These calculated values have been blurred a little, so none is exact

formula; space group; system; method; remark; result
diamond-cubic Ge; Fd-3m; one Al atom in place of a host Ge atom and Ga occupying one Ge site on neighbouring sites; approximate HSE06; "Al_Ge–Ga_Ge(0) may not be converged; Al_Ge–Ga_Ge(-1) may not be converged"; transition level above valence band (0/-1) -0.15 eV
HfZrO4; Pc; single H interstitial with Sc occupying one Hf site as its nearest neighbour, an ordered alloy; approximate HSE06; -; (0/-2) level measured from the valence band maximum 4.81 eV
rhombohedral LaAlO3; -; substitutional hafnium on the aluminum sublattice paired with substitutional hafnium on the aluminum sublattice; approximate HSE06; the host may rearrange around Hf_Al–Hf_Al(0); (+2/0) level measured from the valence band maximum 4.42 eV
hafnon, HfSiO4; -; single N atom replacing O and Ti at a site normally held by Hf side by side; approximate HSE06; -; ε(+3/+2) above the valence band maximum 1.67 eV
zinc-blende SiGe; -; B_Ge-H_i pair, an ordered alloy; approximate HSE06; -; transition level above valence band (0/-2) 1.45 eV
alpha-Al2O3; -; complex of one Ga atom in place of a host Al atom and substitutional C on the Al site at nearest-neighbour separation; approximate HSE06; C_Al–Ga_Al(-1) has rearranged away from the named sites; thermodynamic +1/-1 level above the valence band 4.97 eV
bixbyite In2O3; -; nearest-neighbor pair of Mg at an In site and Ge replacing an In atom; approximate HSE06; -; E(+1/0) − E_VBM -0.06 eV
B4 ZnO; -; S at a site normally held by O immediately neighbouring a single N atom replacing O; approximate HSE06; N_O–S_O can rearrange into a lower defect; transition level for 0/-1 relative to the VBM 1.85 eV
C; Fd-3m; one S atom in place of a host C atom and Sn at a site normally held by C side by side; approximate HSE06; -; energy of the +2/+1 transition above the valence band top 2.34 eV
4H-SiC; -; B_Si-V_Si pair; approximate HSE06; "B_Si–v_Si(-4) may not be converged; B_Si–v_Si can rearrange into a lower defect"; -3/-4 level, VBM-referenced 3.34 eV
beta-Si3N4; -; C on N's site next to P on Si's site; approximate HSE06; "some electrons of C_N–P_Si(-4) may be the host's own; C_N–P_Si(-4) may not be converged"; location of ε(-2/-4) above the valence band edge 5.21 eV
monoclinic HfO2; P21/c; nearest-neighbour pair of the O vacancy and N substituting for O; approximate HSE06; -; transition level above valence band (0/-1) 4.57 eV
bulk 2H-WS2; -; complex of Cl replacing a S atom and a vacant W site; approximate HSE06; "Cl_S–v_W(-3) may not be converged; at or just beyond a band edge in HSE06"; transition level for -2/-3 relative to the VBM 1.99 eV
wurtzite GaN; -; Si on Ga's site next to a vacancy of Ga; approximate HSE06; -; (-1/-2) level measured from the valence band maximum 1.72 eV
2H-MoS2; P63/mmc; 1NN complex of Nb at a site normally held by Mo with one Cl atom in place of a host S atom; approximate HSE06; -; location of ε(0/-1) above the valence band edge 1.35 eV
α-quartz GeO2; P3121; Hf on Ge's site next to interstitial H; approximate HSE06; the host may rearrange around Hf_Ge–H_i(-1); ε(+1/-1) above the valence band maximum 4.48 eV
InGaZnO4; P2/m; Al_Ga-V_In complex, an ordered alloy; approximate HSE06; "the host may rearrange around Al_Ga–v_In(0); Al_Ga–v_In(-2) can rearrange into a lower defect; Al_Ga–v_In can rearrange into a lower defect"; transition level above valence band (0/-2) 1.57 eV
hexagonal La2O3; P-3m1; Si on La's site next to a vacancy of O; approximate HSE06; -; +2/+1 charge-state transition energy above the VBM 3.97 eV
diamond cubic Si; Fd-3m; nearest-neighbor pair of P on the Si site and an As atom occupying a Si site; approximate HSE06; -; ε(+1/0) above the valence band maximum 1.21 eV
zinc-blende CdTe; F-43m; complex of an empty Te lattice site and one Na atom in place of a host Cd atom at nearest-neighbour separation; approximate HSE06; -; transition level above valence band (+1/-1) 1.26 eV
wurtzite AlN; P63mc; Ga on Al's site next to Hf on Al's site; approximate HSE06; -; transition level above valence band (+1/0) 5.13 eV
cubic BN; -; V_N defect with substitutional S on the N site as its nearest neighbour; approximate HSE06; "S_N–v_N(0) can rearrange into a lower defect; S_N–v_N(-2) can rearrange into a lower defect; S_N–v_N(-2) has rearranged away from the named sites; S_N–v_N can rearrange into a lower defect"; ε(0/-2) above the valence band maximum 4.72 eV
monoclinic ZrO2; P21/c; nearest-neighbor pair of Ta in place of one Zr atom and C substituting for O; approximate HSE06; at or just beyond a band edge in HSE06; -1/-2 level relative to the VBM 5.17 eV
rock-salt MgO; -; one B atom in place of a host Mg atom as a nearest neighbour of F substituting for O; approximate HSE06; "B_Mg–F_O(-2) can rearrange into a lower defect; B_Mg–F_O can rearrange into a lower defect; at or just beyond a band edge in HSE06"; -1/-2 charge-state transition energy above the VBM 6.23 eV